# Neural-network predictions for real and hypothetical materials (not simulated directly)

We ran ML-HSE on Br on O's site in KNa2YSi6O15 (Imma) (remark: further charges may be stable) and found that its ε(0/-) − E$_{v}$ is 5.11 eV. When antisite Ta on the Cu sublattice in Cu$_{3}$TaTe$_{4}$ (No. 215) is calculated with ML-HSE (remark: further charges may be stable), the ε(0/-) − E$_{v}$ is 1.45 eV. When Ni replacing Pt in PtIn$_{6}$Ge$_{2}$O$_{9}$ (No. 225) is calculated with ML-r2SCAN with HSE06 band edges (remark: further charges may be stable), the ε(0/-) − E$_{v}$ is 1.33 eV. We ran ML-DD-RSH-CAM on Sr replacing Ba in BaInAlTe$_{4}$ (No. 125) (remark: further charges may be stable) and found that its ε(0/-) − E$_{v}$ is 2.37 eV. We ran ML-HSE on Mg replacing In in ordered In$_{0.875}$Ga$_{0.125}$P (No. 216) (remark: further charges may be stable) and found that its ε(0/-) − E$_{v}$ is 0.04 eV. When an O interstitial in NaY(SeO$_{4}$)$_{2}$ (No. 2) is calculated with ML-HSE (remark: further charges may be stable), the ε(0/-) − E$_{v}$ is 3.15 eV. When N replacing Te in Hg$_{3}$Te$_{2}$Br$_{2}$ (No. 199) is calculated with ML-HSE (remark: further charges may be stable), the ε(0/-) − E$_{v}$ is 1.19 eV. When Li replacing Sn in ZnSnN$_{2}$ (No. 122) is calculated with ML-HSE (remark: further charges may be stable), the ε(0/-) − E$_{v}$ is 0.59 eV. We ran ML-HSE on Al replacing Mn in Li$_{2}$MnSiS$_{4}$ (No. 31) (remark: further charges may be stable) and found that its ε(0/-) − E$_{v}$ is 3.42 eV. We ran ML-HSE on N on O's site in ScBO3 (R-3c) (remark: further charges may be stable) and found that its ε(0/-) − E$_{v}$ is 2.86 eV. We ran ML-HSE on Ir replacing Zr in Sr$_{6}$BaZr(BO$_{3}$)$_{6}$ (No. 10) (remark: further charges may be stable) and found that its ε(0/-) − E$_{v}$ is 2.01 eV. We ran ML-r2SCAN+rVV10 with HSE06 band edges on Mn replacing In in AgIn$_{2}$AsS$_{2}$ (No. 119) (remark: further charges may be stable) and found that its ε(0/-) − E$_{v}$ is 0.42 eV. We ran ML-r2SCAN with HSE06 band edges on K on Cd's site in Cd3(BO3)P (P63/mmc) (remark: further charges may be stable) and found that its ε(0/-) − E$_{v}$ is 0.51 eV. When vanadium replacing Nb in LuNbO$_{4}$ (No. 88) is calculated with ML-HSE (remark: further charges may be stable), the ε(0/-) − E$_{v}$ is 3.25 eV. When a Be vacancy in Cu$_{2}$BeSiS$_{4}$ (No. 121) is calculated with ML-HSE (remark: further charges may be stable), the ε(0/-) − E$_{v}$ is 0.19 eV. When Cl replacing O in SrVO$_{2}$(SeO$_{3}$)F (No. 61) is calculated with ML-HSE (remark: further charges may be stable), the ε(0/-) − E$_{v}$ is 3.62 eV. We ran ML-r2SCAN+rVV10 with HSE06 band edges on C replacing Sb in Ca$_{2}$AuSb (No. 225) (remark: further charges may be stable) and found that its ε(0/-) − E$_{v}$ is 0.00 eV. When Zr replacing Gd in Gd$_{2}$MgO$_{4}$ (No. 64) is calculated with ML-r2SCAN with HSE06 band edges (remark: further charges may be stable), the ε(0/-) − E$_{v}$ is 4.84 eV. When Ru replacing Ga in AgHg$_{2}$GaS$_{4}$ (No. 121) is calculated with ML-DD-RSH-CAM (remark: further charges may be stable), the ε(0/-) − E$_{v}$ is 1.70 eV. When interstitial H in RbI3 (Pnma) is calculated with ML-r2SCAN+rVV10 with HSE06 band edges (remark: further charges may be stable), the ε(0/-) − E$_{v}$ is 1.29 eV. We ran ML-HSE on Ba replacing O in MgWO$_{4}$ (No. 13) (remark: further charges may be stable) and found that its ε(0/-) − E$_{v}$ is 4.01 eV. When antisite Se on the Si sublattice in Ca$_{4}$Si$_{3}$Se$_{9}$ (No. 137) is calculated with ML-r2SCAN with HSE06 band edges (remark: further charges may be stable), the ε(0/-) − E$_{v}$ is 1.51 eV. We ran ML-HSE on Sb on Ge's site in Ge3N4 (Fd-3m) (remark: further charges may be stable) and found that its ε(0/-) − E$_{v}$ is 3.37 eV. When Ca vacancy in CaMg(CO3)2 (P1) is calculated with ML-HSE (remark: further charges may be stable), the ε(0/-) − E$_{v}$ is 1.09 eV.